Estimated by a model fitted to DFT

* rhombohedral LaAlO3 (space group R-3c), K on Al's site next to interstitial H: estimated hybrid DFT (HSE06) pair binding energy (positive if bound) for (K_Al-H_i)[1−] from K_Al[2−] + H_i[1+] 0.84 eV
* wurtzite AlN (space group P6_3mc), P_N-H_i: ML-hybrid DFT (HSE06) pair binding energy (positive if bound) for neutral defects 0.3 eV
* diamond cubic Si (space group Fd-3m), interstitial vanadium (V, which isn't a vacancy) next to interstitial vanadium (V, which isn't a vacancy): ML-hybrid DFT (HSE06) pair binding energy (positive if bound) for (vanadium_i-vanadium_i)[2+] from vanadium_i[1+] + vanadium_i[1+] 0.7 eV
* cubic Sc2O3, W_Sc-V_Sc: estimated hybrid DFT (HSE06) pair binding energy (positive if bound) for (W_Sc-V_Sc)[1−] from W_Sc[2+] + V_Sc[3−] 1.97 eV
* α-Al2O3 (space group R-3c), La_Al-Sn_Al: ML-hybrid DFT (HSE06) pair binding energy (positive if bound) for (La_Al-Sn_Al)[1−] from La_Al[0] + Sn_Al[1−] 0.36 eV
* zinc-blende SiGe (space group F-43m), B on Ge's site next to O on Si's site, an ordered alloy: ML-estimated hybrid DFT (HSE06) pair binding energy (positive if bound) for (B_Ge-O_Si)[1+] from B_Ge[1−] + O_Si[2+] 0.87 eV
* 4H-SiC, Pd_C-Sc_Si: ML-predicted hybrid DFT (HSE06) pair binding energy (positive if bound) for (Pd_C-Sc_Si)[3+] from Pd_C[3+] + Sc_Si[0] 2.06 eV
* β-Si3N4 (space group P63/m), Hf on Si's site next to Nb on Si's site: ML-hybrid DFT (HSE06) pair binding energy (positive if bound) for (Hf_Si-Nb_Si)[2−] from Hf_Si[1−] + Nb_Si[1−] 0.53 eV
* HfZrO4 (hafnium zirconium oxide) (space group Pc), Al_Zr-Si_O, an ordered alloy: ML-hybrid DFT (HSE06) pair binding energy (positive if bound) for neutral defects 3.46 eV
* CaF2 (calcium fluoride) (space group Fm-3m), P_Ca-H_i: ML-hybrid DFT (HSE06) pair binding energy (positive if bound) for (P_Ca-H_i)[2+] from P_Ca[1+] + H_i[1+] 0.65 eV
* monoclinic IGZO (InGaZnO4) (space group P2/m), pair made of a substitutional boron impurity at the zinc site and a substitutional tin impurity at the zinc site, compositionally ordered alloy: ML-hybrid DFT (HSE06) pair binding energy (positive if bound) for E_F at the CBM 0.25 eV
* bixbyite In2O3 (space group Ia-3), Ca_In-V_In: ML-predicted hybrid DFT (HSE06) pair binding energy (positive if bound) for (Ca_In-V_In)[1−] from Ca_In[1−] + V_In[0] 0.55 eV
* hexagonal La2O3, C_La-In_La: ML-predicted hybrid DFT (HSE06) pair binding energy (positive if bound) for (C_La-In_La)[4−] from C_La[4−] + In_La[0] 0.47 eV
* α-quartz SiO2 (space group P3_221), Te_O-F_i: ML-estimated hybrid DFT (HSE06) pair binding energy (positive if bound) for (Te_O-F_i)[2+] from Te_O[1+] + F_i[1+] 3.22 eV
* h-boron nitride (space group No. 194), zinc atom occupying a boron lattice site adjacent to a silicon atom occupying a boron lattice site: ML-predicted hybrid DFT (HSE06) pair binding energy (positive if bound) for (Si_B-Zn_B)[2−] from Si_B[1−] + Zn_B[1−] 0.24 eV
* sphalerite-type CdTe, Si_Te-Fe_i: estimated hybrid DFT (HSE06) pair binding energy (positive if bound) for (Si_Te-Fe_i)[2+] from Si_Te[0] + Fe_i[2+] 0.81 eV